Surrogate-model predictions

Pb(111) on SrF2(110) (fluorite structure) was studied in estimated r²SCAN+rVV10 (remark: this method failed a lab check: a work of adhesion's change between two substrates), where its ideal work of separation equals 0.3 J/m2. Within estimated r²SCAN+rVV10, Pm-3m Pd3Sn(111) on I4/mmm TiAl3(101) is found to have an ideal work of separation of 3.3 J/m2. tetragonal Mo2B(101)/cubic Lu2Ti2O7(100) was studied in estimated r²SCAN+rVV10 (remark: this method failed a lab check: work of separation), where its ideal work of separation equals 1.6 J/m2. Within estimated r²SCAN+rVV10, tetragonal Ta2Ni(110)/orthorhombic PdSe2(001) (remark: this method failed a lab check: work of separation) is found to have an ideal work of separation of 3.3 J/m2. monoclinic NbAs2(20-1)/rhombohedral SrCN2(11-20) was studied in estimated r²SCAN+rVV10 (remark: this method failed a lab check: work of separation), where its ideal work of separation equals 0.8 J/m2. fcc Th(100)/cubic DyH2(111) was studied in estimated r²SCAN+rVV10, where its ideal work of separation equals 1.6 J/m2. C49 ZrSi2(010)/orthorhombic Ca3SiO(100) was studied in estimated r²SCAN+rVV10 (remark: this method failed a lab check: work of separation), where its ideal work of separation equals 1.5 J/m2. Within estimated r²SCAN+rVV10, orthorhombic LaAsTe(101)/orthorhombic SiSe2(010) is found to have an ideal work of separation of 0.3 J/m2. rhombohedral CuGaO2(01-12)/tetragonal AgIn5Se8(001) was studied in estimated r²SCAN+rVV10, where its ideal work of separation equals 0.4 J/m2. MAX-phase Zr2InN(0001)/tetragonal Ca4As2O(001) was studied in estimated r²SCAN+rVV10 (remark: this method failed a lab check: work of separation), where its ideal work of separation equals 1.4 J/m2. I4/mcm CuAl2(110) on P63/mmc Zr(10-11) was studied in estimated r²SCAN+rVV10, where its ideal work of separation equals 3.4 J/m2. Within estimated r²SCAN+rVV10, P42/mnm MoO2(001) on Pm-3m HoRh(100) is found to have an ideal work of separation of 3.6 J/m2.